Estimates for ideal, clean interfaces

| Crystal | Functional | Remark | Work of separation [J/m²] |
|---|---|---|---|
| orthorhombic NiGe (101)/ε-Ni3N (0001) junction | estimated r2SCAN+rVV10 | - | 3.87 |
| cubic InP (100)/cubic RbI (100) junction | estimated r2SCAN+rVV10 | - | 0.3 |
| Fm-3m NdSb(100) on P-6m2 MoC(10-10) | estimated r2SCAN+rVV10 | - | 2.15 |
| Ba (110) bonded to C54-type TiSi2 (001) | estimated r2SCAN+rVV10 | this method has passed no lab check, and failed one on pairs that react | 1.63 |
| tetragonal ZnCN2 (110)/tetragonal Cu2ZnGeSe4 (101) junction | estimated r2SCAN+rVV10 | - | 0.84 |
| tetragonal Zr2Si (001)/cubic SiC2N4 (100) junction | estimated r2SCAN+rVV10 | this method failed a lab check: work of separation | 2.66 |
| rhombohedral Ni3C (01-12)/cubic HfB12 (111) junction | estimated r2SCAN+rVV10 | - | 5.11 |
| I4/mcm TiSb2(101) on Im-3m Ta(110) | estimated r2SCAN+rVV10 | - | 3.5 |
| P-31m Ta2N(10-10) on Cmmm Nb5B6(010) | estimated r2SCAN+rVV10 | - | 4.34 |
| P63/mcm Y5Ge3(10-10) on Fd-3m YRh2(110) | estimated r2SCAN+rVV10 | - | 3.51 |
| α-Ti3SiC2 (10-12)/cubic LaSe (100) junction | estimated r2SCAN+rVV10 | - | 1.61 |
| hexagonal Pt2B (0001)/face-centered cubic Al (111) junction | estimated r2SCAN+rVV10 | - | 3.64 |
| 413 MAX phase AlTi4N3 (0001)/monoclinic HfZrO4 (102) [ferroelectric hafnia (210)] junction | estimated r2SCAN+rVV10 | this method failed a lab check: work of separation | 2.43 |
| cubic LaTe (100)/hexagonal Ti2GaC (0001) junction | estimated r2SCAN+rVV10 | - | 2.02 |
| Pm-3m YPt3(110) on Pnma CaZrO3(010) | estimated r2SCAN+rVV10 | this method failed a lab check: work of separation | 1.78 |
| Cu3Au-type NbIr3 (110)/tetragonal ZrS (001) junction | estimated r2SCAN+rVV10 | - | 2.61 |
| hexagonal Co (10-11)/hexagonal LaBr3 (10-10) junction | estimated r2SCAN+rVV10 | this method failed a lab check: work of separation | 0.5 |
| rhombohedral NaLuS2 (10-14)/B1 LiH (100) junction | estimated r2SCAN+rVV10 | - | 0.42 |
| orthorhombic Ta3S2 (010)/rutile-type IrO2 (100) junction | estimated r2SCAN+rVV10 | - | 2.19 |
| Fddd TiGe2(111) on P4/nmm ZrSiS(001) | estimated r2SCAN+rVV10 | - | 0.49 |
| hexagonal CuAlO2 (10-10)/cubic FeS2 (100) junction | estimated r2SCAN+rVV10 | - | 0.45 |
| rutile-type IrO2 (110)/bcc Cr (110) junction | estimated r2SCAN+rVV10 | - | 4.76 |
| orthorhombic Na2PtO2 (011)/cubic Rb2S (111) junction | estimated r2SCAN+rVV10 | - | 0.5 |
| Re (0001) bonded to Si-ended W5Si3 (110) | estimated r2SCAN+rVV10 | this method has passed no lab check, and failed one on pairs that react | 4.28 |